WHfZnO6 in P42nm by ML-DFT-r2SCAN → largest longitudinal g 2 mV m/N
SnMgZn2Te4 in I-42m by ML-r²SCAN+rVV10 and r²SCAN → largest longitudinal g 38 mV m/N
Ga4In9Al3Te16 in Ama2 by ML-r²SCAN+rVV10 and r²SCAN → largest longitudinal g 34 mV m/N
Al2SrO4 in P31m by ML-DFT-r2SCAN → largest longitudinal g 69 mV m/N